These calculated values have been blurred a little, so none is exact.

For B on Ga's site next to C on N's site in wurtzite GaN (P63mc), the approximate HSE06 E_bind (neutral defects, energy cost of separating the pair) is -0.09 eV.
The approximate HSE06 functional places the partition energy E_part (in AlN − in GaN) for O in place of N at the interface of AlN on GaN(0001) (2.85×10¹⁴ per cm²) at 0.59 eV.
Evaluating the E_bind (neutral defects, energy cost of separating the pair) for the P_C-O_i associate in 4H-silicon carbide with approximate HSE06 gives about 0.22 eV.
The charge-state transition level (2+/1+) under the CBM obtained with approximate HSE06 for the Cl_O-La_Al associate in α-alumina (R-3c, #167) is 7.33 eV.
According to approximate HSE06, the charge-state transition level (1+/0) referenced to the VBM for the La_Hf-W_Hf associate in monoclinic hafnium oxide (P2_1/c, #14) equals about 3.16 eV.
Checked the approximate HSE06 + spin-orbit coupling bulk-to-site segregation energy for S for Ge in the film (site 6, with 7 Ti and 2 Si as neighbours) at a contact of amorphous Ti0.62(Si,Ge)0.38 on Si0.5Ge0.5, sample 4 and got -3.22 eV.
Using approximate PBE0, we find that the E_bind (F_O[1+] + W_Hf[0] ⇌ (F_O-W_Hf)[1+], energy cost of separating the pair) for F on O's site next to W on Hf's site in HfZrO4 (Pc, an ordered alloy) is about 0.32 eV.
Approximate HSE06 charge-state transition level (1+/1-) under the CBM for Al_Ti in tetragonal strontium titanate (I4/mcm, #140) (remark: sensitive to the host's soft mode; the perfect host can distort, which the reference lacks): 2.8 eV.
Approximate r²SCAN puts the E_bind (As_Si[1+] + Be_Si[1-] ⇌ (As_Si-Be_Si)[0], energy cost of separating the pair) for the As_Si-Be_Si associate in 4H-silicon carbide at about 0.48 eV.
Applied to Be replacing Al or Ga at the interface of AlAs grown on GaAs(001) (1.56×10¹⁴ per cm²), approximate HSE06 gives the ΔE_seg (GaAs bulk → interface) as about 0.03 eV.
The short answer is that the approximate HSE06 E_bind (neutral defects, energy cost of separating the pair) for Ga on Sn's site next to interstitial H in rutile SnO2 (P42/mnm) is about 3.5 eV.
The charge-state transition level (0/1-) under the CBM for the O_N-V_B associate in h-boron nitride, according to approximate HSE06, is about 3.61 eV.
Note on I4/mmm MoSi2(001) on Cmcm NbB(010): interface separation energy with approximate r2SCAN+rVV10 is 4.57 J/m^2.
Here the energy barrier for migration along [0 0 1] for Zn migration by the interstitial mechanism in SnO2 (P42/mnm, rutile, charge +2) (remark: The lowest form's or the saddle's largest moves, in the smaller cell and then in HSE06, add up to over 0.8 Å, so HSE06's value is less sure) is given by approximate HSE06 as about 0.2 eV.
For Al0.4375Ga0.5625Sb/In0.875Al0.125As0.875Sb0.125 on InAs(001), we find the approximate HSE06 + spin-orbit coupling ΔEc (In0.875Al0.125As0.875Sb0.125 relative to Al0.4375Ga0.5625Sb) to be about -1.21 eV.
Our approximate HSE06 estimate of the E_bind (neutral defects, energy cost of separating the pair) for the Al_Ga-Li_Ga associate in β-gallium oxide (C2/m, #12) is about 0.2 eV.
As for P on C's site next to Sc on Si's site in 4H-SiC (P63mc), the E_bind (EF = Ev + Eg/2, energy cost of separating the pair) with approximate HSE06 comes out at about 0.47 eV.
The value we adopt for the approximate PBE0 charge-state transition level (2-/3-) referenced to the VBM of the Al_Si-V_O associate in zircon-type hafnium silicate is 6.9 eV.
